Estimates, from a fitted model

# ML-estimated volume per atom [Å³]; ML-estimated Debye temperature [K]; ML-estimated bulk modulus B [GPa]; ML-estimated highest phonon frequency [wavenumbers]; ML-estimated heat of formation [eV per atom]
Y2Te3WS12: 24, 210, 29.7, 460, -0.76
Er2SSe2O10 (P21/c): 14.1, 300, 52, 1100, -2.21
YMn3Pt23: 15.6, 260, 240, 230, -0.29
Na2Li2B2H6O3F10: 10.0, 380, 26.8, 2600, -2.40
Na4MnNb2Sn4F24: 14.8, 260, 30.8, 600, -2.87
Sr2Fe2S2Cl2O: 19.9, 280, 54, 480, -1.93
Cd2Na6: 32, 160, 11.9, 170, -0.02
KW3Br4O7: 20, 200, 31.5, 990, -1.79
Rb5GeSb3: 40, 130, 15.7, 230, -0.48
K3Na6Y3Zn2F22: 14.3, 360, 46.8, 550, -3.43
Hf3Tl4S14: 24, 180, 31.9, 430, -0.90
Mn3FeN: 11.3, 490, 152, 620, -0.24
Pt2(SeO4)F2: 13.5, 240, 60, 830, -0.88
FeWOSe2 (R-3, no. 148): 17.6, 230, 62, 570, -0.85
Lu6Ti8PtO11: 13.2, 400, 171, 610, -2.79
Ba3GdNb2O9 (P63/mmc, no. 194): 15.3, 390, 128, 800, -3.33
Nb0.54V0.46B2: 8.5, 930, 271, 880, -0.73
Sr7H12Cl2 (P-6, no. 174): 16.2, 350, 39.3, 1200, -0.97
RbLi3PbO4: 13.1, 340, 59, 630, -1.71
Sc2Te3MoO12: 13.6, 330, 59, 910, -2.10
Pb0.2Sn0.8O2: 12.1, 480, 194, 760, -1.76
Zn2Ni(AsO4)2: 11.9, 410, 95, 910, -1.61
KSbO2: 19.1, 240, 28.4, 630, -1.68
SmCoCr2ClO6: 14.0, 350, 79, 850, -2.35
Ba3GaPH9Cl3O: 16.9, 240, 25.1, 2000, -1.16
Co0.6Al0.4Tl2F5 (Cmcm, no. 63): 16.8, 200, 39.2, 570, -2.40
NbSm2CuSe4: 22, 240, 74, 230, -1.44
ErZn4Ag: 17.4, 290, 88, 230, -0.33
NaCe9Mo16O35: 12.7, 410, 149, 690, -2.60
H4Si: 13.8, 220, 3.52, 2500, 0.03
Ti2SiAgH3O8: 10.5, 450, 88, 2300, -2.24
SiPAu: 19.4, 290, 88, 570, -0.23